Surrogate-model predictions for materials that may not exist:

* NdZn11 (P63/mcm, No. 193): ML-r2SCAN shear modulus 58 GPa